Surrogate-model predictions

ML-estimated HSE06 hybrid DFT gives the (Li_Si–K_i) defect complex in low quartz (SiO2) an E_bind (> 0 is attractive) for (Li_Si-K_i)⁰ formed from Li_Si⁻ + K_i⁺ of 2.78 eV.
ML-predicted HSE06 hybrid DFT predicts that the (Ge_Al–Sb_Al) defect complex in α-Al2O3 (R-3c, #167) has an E_bind (> 0 is attractive) for neutral pair from neutral constituents of 0.46 eV.
ML-predicted HSE06 hybrid DFT gives the (Ag_B–Ag_B) defect complex in cubic BAs (F-43m, #216) an E_bind (> 0 is attractive) for (Ag_B-Ag_B)²⁻ formed from Ag_B⁻ + Ag_B⁻ of 0.18 eV.
ML-HSE06 hybrid DFT gives Cl on O's site next to interstitial Li in monoclinic ZrO2 (P21/c) an E_bind (> 0 is attractive) for (Cl_O-Li_i)²⁺ formed from Cl_O⁺ + Li_i⁺ of -0.02 eV.
ML-predicted HSE06 hybrid DFT predicts that the (Re_Si–K_i) defect complex in Si2N2O (Cmc2_1, #36) has an E_bind (> 0 is attractive) for (Re_Si-K_i)⁻ formed from Re_Si⁰ + K_i⁻ of 2.31 eV.
ML-HSE06 hybrid DFT predicts that the (Co_i–Mn_i) defect complex in bixbyite In2O3 has an E_bind (> 0 is attractive) for neutral pair from neutral constituents of 0.3 eV.
ML-estimated HSE06 hybrid DFT predicts that the (Zr_Si–Be_i) defect complex in beta-Si3N4 (P6_3/m, #176) has an E_bind (> 0 is attractive) for neutral pair from neutral constituents of 1.25 eV.
estimated HSE06 hybrid DFT gives the (Se_S–N_i) defect complex in 2H-WS2 an E_bind (> 0 is attractive) for neutral pair from neutral constituents of -0.05 eV.
ML-HSE06 hybrid DFT gives a vacancy of O next to interstitial N in monoclinic HfO2 (P21/c) an E_bind (> 0 is attractive) for (V_O-N_i)⁺ formed from V_O²⁺ + N_i⁻ of 2.39 eV.
ML-predicted HSE06 hybrid DFT predicts that Y on Sn's site next to interstitial C in α-SnO (P4/nmm) has an E_bind (> 0 is attractive) for (Y_Sn-C_i)⁺ formed from Y_Sn⁺ + C_i⁰ of 0.43 eV.
ML-HSE06 hybrid DFT predicts that the (Sb_Si–Cu_i) defect complex in diamond cubic Si has an E_bind (> 0 is attractive) for (Sb_Si-Cu_i)⁰ formed from Sb_Si⁺ + Cu_i⁰ + e⁻ of 0.25 eV.
ML-predicted HSE06 hybrid DFT gives the (Br_O–Cu_i) defect complex in β-Ga2O3 (C2/m, #12) an E_bind (> 0 is attractive) for neutral pair from neutral constituents of 0.82 eV.
ML-HSE06 hybrid DFT gives F on O's site next to Ge on Be's site in wurtzite BeO (P63mc) an E_bind (> 0 is attractive) for EF at the VBM of -1.85 eV.
ML-HSE06 hybrid DFT predicts that N on O's site next to S on O's site in wurtzite ZnO (P63mc) has an E_bind (> 0 is attractive) for (N_O-S_O)³⁺ formed from N_O³⁺ + S_O⁰ of 0.7 eV.
ML-estimated HSE06 hybrid DFT predicts that the (Ca_Al–Fe_Al) defect complex in rhombohedral LaAlO3 (R-3c, #167) has an E_bind (> 0 is attractive) for EF at the VBM of -0.18 eV.
ML-estimated HSE06 hybrid DFT gives the (Si_Ge–N_i) defect complex in alpha-Ge an E_bind (> 0 is attractive) for (Si_Ge-N_i)⁰ formed from Si_Ge⁰ + N_i⁰ of 0.49 eV.